trigonal CaO₂H₂(0001)/rhombohedral LaCuO₂(01-12) junction / ML-r2SCAN+rVV10 with HSE06 band edges / valence band offset ΔEv (positive if lower in LaCuO₂) -1.95 eV